Estimates from a network trained on simulations for real and hypothetical materials (not simulated directly).

crystal, method, remark, volumetric mass density [g/cc]
non-crystalline In0.65Ba0.18La0.17O1.41, ML-r2SCAN+rVV10, a learned potential made the glass, 6.35